| compound | symmetry | system | functional | remark | result |
|---|---|---|---|---|---|
| KEuPSe₄ | P2₁/m | - | ML-r2SCAN meta-GGA | - | E_form -1.15 eV per atom |
| V₃MoO₆ | R3 | - | ML-HSE06, on the structure from r2SCAN+U+rVV10 | - | electronic dielectric constant 6.39 |
| Ca₃Sc₄Se₈ | C2/m | - | ML-r2SCAN+rVV10 | - | estimated band-gap energy 0.00 eV |
| amorphous Al65H35 at 2.182 g/cm³ | - | - | ML-r2SCAN+rVV10 | a learned potential made the glass | formation energy 0.05 eV per atom |
| Al₆Ge₃Pd₁₉ (130) surface | Immm | - | ML-r2SCAN meta-GGA | - | WF 4.68 eV |
| CaIn3Ge4 | P2/c | - | ML-r2SCAN meta-GGA | - | plasma energy 3.30 eV |
| La₀.₉Y₀.₁O₁.₅/InAlAs₂ interface | - | - | ML-r2SCAN with hybrid band edges | a learned potential made the glass; this method failed a lab check | conduction-edge offset (La₀.₉Y₀.₁O₁.₅ minus InAlAs₂) 1.82 eV |
| Si(UO₂)₂(AsO₄)₂·12H₂O | P1̄ | - | ML-r2SCAN+U+rVV10 | - | E_form -1.52 eV per atom |
| Sc₂(SiN₂)₃ | R3̄c | - | ML-r2SCAN+rVV10 | - | G-modulus 112 GPa |
| Cs₂KTaSe₄ | I4̄2m | - | ML-r2SCAN+rVV10 | - | electron effective mass m* 1.09 m_0 |
| CaAg₂GaAl | Imm2 | - | ML-r2SCAN meta-GGA | - | plasma energy 5.96 eV |
| LiLuO₂ | P3m1 | nitrogen atom occupying an oxygen lattice site | ML-HSE06 hybrid DFT | further charges may be stable | charge-state transition level (0/-1) referenced to the VBM 2.16 eV |
| BaLaMgTaO6 | Pc | (11-3) surface | ML-r2SCAN meta-GGA | - | surface energy γ 1.30 J/m² |
| CdTa/Al₂O₃, with 2 interfacial O atoms per nm² | - | - | ML-r2SCAN meta-GGA | a learned potential made the glass | unrelaxed W_sep 1.62 J/m² |
| Cu7Al3 | Pm | - | ML-r2SCAN meta-GGA | - | E_form -0.19 eV per atom |
| InAlP₂ | P4̄m2 | nitrogen atom occupying an indium lattice site | an ML model of the study of a defect (r2SCAN, against HSE06's band edges) | further charges may be stable | defect formation enthalpy at mid-gap E_F under the growth conditions most favourable to the defect 4.18 eV |
| Cs₄Rb₂Na₃Tl₃Cl₁₂ | C2/c | - | ML-r2SCAN+rVV10 | - | electron effective mass m* 1.09 m_0 |
| Ag₆GeTeO₁₄ (101̄0) surface | R3 | - | ML-RPBE | - | E_ads(H) from RPBE -1.94 eV |
| P63mc PbI2(0001) [4H polytype] on Fd-3m Si(100), fit 3 | - | - | ML-r2SCAN+rVV10 with HSE06 band edges | - | valence band offset (PbI₂ relative to Si) -1.54 eV |
| Ba₂Se₃ | Pc | - | ML-r2SCAN meta-GGA | - | electronic dielectric constant 6.02 |
| CuSeCN | P6₃mc | lithium interstitial defect | ML-HSE06 hybrid DFT | further charges may be stable | charge-state transition level (+1/0) referenced to the VBM 1.86 eV |
| Ge₅As₄P₂₅ | P1̄ | arsenic vacancy | ML-HSE06 hybrid DFT | further charges may be stable | charge-state transition level (+1/0) referenced to the VBM 0.21 eV |
| ZnO-TiO₂-SrO glass (31 mol% TiO₂ and 27 mol% SrO, balance ZnO) | - | - | ML-r2SCAN with HSE06's shift | a learned potential made the glass; this method failed a lab check | estimated Tauc gap energy E_T 4.29 eV |
| TiAl₂Ga₉Fe₄Sn₂ | P4̄2₁m | - | ML-r2SCAN meta-GGA | - | plasma energy 1.69 eV |